Estimated by a model fitted to DFT

{"formula": "HfO2", "sg": "Pca21", "case": "Nb on Hf's site next to Sc on Hf's site", "xc": "ML-estimated HSE06", "remark": "shallow levels aren't counted", "(+1/0) thermodynamic transition level above the valence band edge [eV]": 0.56}
{"formula": "2H-AlN", "case": "(Hf_Al + Mnᵢ) complex", "xc": "ML-estimated HSE06", "remark": "shallow levels aren't counted", "(+3/+2) thermodynamic transition level above the valence band edge [eV]": 1.34}